Surrogate-model predictions

Formula & System & Method & Eb (energy released on pairing) for neutral defects [eV] \\
\hline
monoclinic hafnium(IV) oxide & Ti–Cu complex (Ti_Hf–Cuᵢ) & ML-HSE06 & 2.06 \\